Surrogate-model predictions for real and hypothetical materials (not calculations):

Q: What does ML-r2SCAN+rVV10 with HSE06 band edges give for 1L ZrS2 on a Ta2Se electrode (remark: this method failed a lab check)?
A: The electron barrier is 0.3 eV.

Q: What does ML-r2SCAN+rVV10 with HSE06 band edges give for 1L ZrS2 on an Au (111) electrode (remark: this method failed a lab check)?
A: The electron barrier is 0.3 eV.

Q: What does ML-r2SCAN+rVV10 with HSE06 band edges give for monolayer α-In2Se3 (tetrahedral In down) on 1T-TaS2 (remark: this method failed a lab check)?
A: The electron barrier is 1.1 eV.

Q: What does ML-r2SCAN+rVV10 with HSE06 band edges give for 1L SnS on a Ti3C2Cl2 electrode (remark: this method failed a lab check)?
A: The electron barrier is 1.6 eV.

Q: What does ML-r2SCAN+rVV10 with HSE06 band edges give for monolayer MoSe2 on Cu(100) (remark: this method failed a lab check)?
A: The electron barrier is 0.7 eV.

Task: estimate the ML-r2SCAN+rVV10 with HSE06 band edges result for 1L HfSe2 on an Al (111) electrode (remark: this method failed a lab check).
Answer: electron barrier 0.2 eV

Task: estimate the ML-r2SCAN+rVV10 with HSE06 band edges result for 1L HfSe2 on a Ti3C2Cl2 electrode (remark: this method failed a lab check).
Answer: electron barrier 0.2 eV

Task: estimate the ML-r2SCAN+rVV10 with HSE06 band edges result for 1L Bi2Te3 on an As (0001) electrode (remark: this method failed a lab check).
Answer: electron barrier -0.6 eV

Task: estimate the ML-r2SCAN+rVV10 with HSE06 band edges result for monolayer α-In2Se3 (octahedral In down) on Mo(110) (remark: this method failed a lab check).
Answer: electron barrier 0.2 eV

Task: estimate the ML-r2SCAN+rVV10 with HSE06 band edges result for 1L InSe on a Ru (10-11) electrode (remark: this method failed a lab check).
Answer: electron barrier 1.0 eV

Task: estimate the ML-r2SCAN+rVV10 with HSE06 band edges result for 1L WS2 on a VS2 electrode (remark: this method failed a lab check).
Answer: electron barrier 1.7 eV

Task: estimate the ML-r2SCAN+rVV10 with HSE06 band edges result for 1L GeS on a Ni (111) electrode (remark: this method failed a lab check).
Answer: electron barrier 0.9 eV

Q: What does ML-r2SCAN+rVV10 with HSE06 band edges give for 1L PtTe2 on a ZrSiTe electrode (remark: this method failed a lab check)?
A: The electron barrier is 0.9 eV.

Q: What does ML-r2SCAN+rVV10 with HSE06 band edges give for 1L phosphorene on a Pd (111) electrode (remark: this method failed a lab check)?
A: The electron barrier is 0.5 eV.

Task: estimate the ML-r2SCAN+rVV10 with HSE06 band edges result for 1L ZrSe2 on a Tl (0001) electrode (remark: this method failed a lab check).
Answer: electron barrier 0.2 eV

Task: estimate the ML-r2SCAN+rVV10 with HSE06 band edges result for 1L MoSSe (S side down) on an In (101) electrode (remark: this method failed a lab check).
Answer: electron barrier 0.2 eV